K3Sb (10-10) (P63/mmc)/KHgF3 (100) (Pm-3m) / ML-r²SCAN+rVV10 with HSE06 band edges / valence band discontinuity ΔEv (positive if higher in K3Sb): 1.83 eV
Ca2Si (100) (Pnma)/SrZn2P2 (0001) (P-3m1), coincidence cell 2 / ML-r²SCAN+rVV10 with HSE06 band edges / valence band discontinuity ΔEv (positive if higher in Ca2Si): 0.53 eV
BaF2 (110) (Fm-3m)/Ge (100) (Fd-3m) / ML-r²SCAN+rVV10 with HSE06 band edges / valence band discontinuity ΔEv (positive if higher in BaF2): -5.88 eV
Cu2HgSiTe4 (001) (I-42m)/Ga2AsP (001) (P-4m2) [zincblende (100)] / ML-r²SCAN+rVV10 with HSE06 band edges / valence band discontinuity ΔEv (positive if higher in Cu2HgSiTe4): -0.41 eV
CaCN2 (11-20) (R-3m)/SnO2 (101) (P42/mnm), coincidence cell 3 / ML-r²SCAN+rVV10 with HSE06 band edges / valence band discontinuity ΔEv (positive if higher in CaCN2): 1.68 eV
CaSnO3 (010) (Pnma)/AlAs (111)A (F-43m) / ML-r²SCAN+rVV10 with HSE06 band edges / valence band discontinuity ΔEv (positive if higher in CaSnO3): -2.72 eV
CsAuCl3 (001) (I4/mmm)/MgIn2S4 (100) (Fd-3m) / ML-r²SCAN+rVV10 with HSE06 band edges / valence band discontinuity ΔEv (positive if higher in CsAuCl3): 1.44 eV
YAlO3 (001) (Pnma)/MnO2 (100) (P42/mnm) / ML-r²SCAN+rVV10 with HSE06 band edges / valence band discontinuity ΔEv (positive if higher in YAlO3): -1.01 eV
I41/amd TiO2(112) on Fm-3m Na3N(110) / ML-r²SCAN+rVV10 with HSE06 band edges / valence band discontinuity ΔEv (positive if higher in TiO2): -2.80 eV
Si2CN4 (100) (Aea2)/Mg2Sn (110) (Fm-3m), coincidence cell 2 / ML-r²SCAN+rVV10 with HSE06 band edges / valence band discontinuity ΔEv (positive if higher in Si2CN4): -3.19 eV
RuGa2 (001) (Fddd)/BAsO4 (100) (I-4) / ML-r²SCAN+rVV10 with HSE06 band edges / valence band discontinuity ΔEv (positive if higher in RuGa2): 5.73 eV
PtGeSe (010) (Pca21)/Al2O3 (01-12) (R-3c) / ML-r²SCAN+rVV10 with HSE06 band edges / valence band discontinuity ΔEv (positive if higher in PtGeSe): 2.32 eV
Pnma GeS(001) on I4/mmm Rb2HgO2(001), fit 2 / ML-r²SCAN+rVV10 with HSE06 band edges / valence band discontinuity ΔEv (positive if higher in GeS): -0.53 eV
Pmc21 AlGaN2(100) [wurtzite (11-20)] on Cmcm InVO4(001) / ML-r²SCAN+rVV10 with HSE06 band edges / valence band discontinuity ΔEv (positive if higher in AlGaN2): 1.74 eV
AlF3 (10-11) (R-3c)/Te2SO7 (010) (Pmn21), coincidence cell 3 / ML-r²SCAN+rVV10 with HSE06 band edges / valence band discontinuity ΔEv (positive if higher in AlF3): -2.39 eV
Pb3O4 (100) (Pbam)/CaMg2Sb2 (0001) (P-3m1), coincidence cell 2 / ML-r²SCAN+rVV10 with HSE06 band edges / valence band discontinuity ΔEv (positive if higher in Pb3O4): -1.61 eV